Surrogate-model predictions

At the ML-predicted HSE06 level, interstitial Cr next to an extra, interstitial P atom in zinc-blende GaP shows an energy gain upon Cr_i(+1) + P_i(-1) → Cr_i–P_i(0) of 1.57 eV.

According to ML-estimated HSE06, an extra, interstitial F atom beside an extra, interstitial Co atom in zinc-blende GaAs has a neutral binding energy of 1.79 eV.

According to ML-predicted HSE06, the 1NN complex of Li at an interstitial site with an extra N atom between lattice sites in monoclinic HfO2 has a binding energy (positive if they attract) (Fermi level at the host's own trapped hole's level) of -0.15 eV.

According to ML-HSE06, Br occupying one C site in the first coordination shell of a single Co atom replacing Si in 4H-SiC (space group P63mc) has a binding energy (positive if they attract) (Br_C(+2) + Co_Si(-2) → Br_C–Co_Si(0)) of 3.18 eV.

According to ML-predicted HSE06, a complex of a Mo_Ga substitution and a P_Ga substitution in wurtzite GaN has a binding energy of the pair in charge state 0 of 0.71 eV.

At the ML-estimated HSE06 level, an extra K atom between lattice sites and Sb substituting for Cu on neighbouring sites in cuprite Cu2O shows an energy lowering upon pairing, Sb_Cu(0) + K_i(+1) → Sb_Cu–K_i(+1) of 0.14 eV.

At the ML-estimated HSE06 level, Sn in place of one Ge atom beside a Si_Ge substitution in rutile GeO2 (space group P42/mnm) shows a neutral-state association energy of 0.04 eV.

At the estimated HSE06 level, the nearest-neighbour pair of one Mn atom in an interstitial position and one Li atom in place of a host Al atom in α-Al2O3 shows a binding energy (positive if they attract) (Li_Al(-1) + Mn_i(+3) → Li_Al–Mn_i(+2)) of 3.22 eV.

According to ML-estimated HSE06, the N vacancy beside Hf in place of one Si atom in beta-Si3N4 has a binding energy (Fermi level at the conduction band's bottom) of 1.2 eV.

According to ML-estimated HSE06, a complex of an As_In substitution and Sr in place of one In atom in InGaZnO4 (space group P2/m) (an ordered alloy) has a pair binding energy at total charge +1 of 0.97 eV.

According to estimated HSE06, Mo occupying one Ga site directly beside substitutional Zn on the Ga site in β-Ga2O3 has a pair binding energy (Mo_Ga(0) + Zn_Ga(-1) → Mo_Ga–Zn_Ga(-1)) of 0.05 eV.

At the ML-predicted HSE06 level, a nearest-neighbor pair of an extra, interstitial Fe atom and Na on the Al site in zinc-blende AlAs (space group F-43m) shows an energy gain upon Na_Al(-1) + Fe_i(+1) → Na_Al–Fe_i(0) of 1.38 eV.

At the ML-HSE06 level, a complex of Ga on the Si site and a Se atom occupying a Si site in silicon shows a binding energy of the complex formed via Ga_Si(-1) + Se_Si(+2) → Ga_Si–Se_Si(+1) of 1.41 eV.

According to surrogate HSE06, the Sc-on-La substitution directly beside one N atom in place of a host O atom in hexagonal La2O3 has a binding energy with pair and constituents neutral of 0.12 eV.

At the ML-HSE06 level, the 1NN complex of the Hf-on-In substitution with a single I atom replacing P in cubic InP (space group F-43m) shows a pair binding energy for a Fermi level at the valence band's top of -0.7 eV.

According to ML-HSE06, the Au_Ge-Zn_Ge complex in diamond-cubic Ge has an energy released by the reaction Au_Ge(0) + Zn_Ge(-2) + h⁺ → Au_Ge–Zn_Ge(-1) of 0.85 eV.

According to estimated HSE06, C at a site normally held by Si directly beside a single Br atom replacing Si in zinc-blende SiGe (space group F-43m) (an ordered alloy) has a binding energy (Fermi level at the conduction band's bottom) of 0.3 eV.

At the ML-estimated HSE06 level, an interstitial Fe atom next to In occupying one Zr site in m-ZrO2 shows an association energy for In_Zr(-1) + Fe_i(0) → In_Zr–Fe_i(-1) of 0.21 eV.

According to estimated HSE06, the Nb_Si-F_i pair in orthorhombic Si2N2O has a binding energy for E_F pinned at the conduction band's bottom of -0.09 eV.

According to ML-HSE06, Mo on Al's site next to interstitial Co in rhombohedral perovskite LaAlO3 has a stabilization energy of the pair in Mo_Al(0) + Co_i(0) → Mo_Al–Co_i(0) of 0.65 eV.

According to surrogate HSE06, the Al_C substitutional defect and interstitial O on neighbouring sites in C (space group Fd-3m) has a stabilization energy of the pair in Al_C(-1) + O_i(-2) → Al_C–O_i(-3) of 0.01 eV.

According to ML-predicted HSE06, the 1NN complex of interstitial Be with an interstitial F atom in α-quartz SiO2 (space group P3221) has a defect-pair binding energy for Be_i(0) + F_i(-1) → Be_i–F_i(-1) of 0.5 eV.

According to estimated HSE06, the first-neighbour pair formed by one C atom in place of a host O atom and Te occupying one O site in fluorite CeO2 has an energy released by the reaction C_O(-2) + Te_O(0) → C_O–Te_O(-2) of 0.53 eV.

At the estimated HSE06 level, the nearest-neighbour pair of Sc occupying one Hf site and the Nb_Hf substitutional defect in HfSiO4 (space group I41/amd) shows a binding energy, neutral complex from neutral partners of 3.6 eV.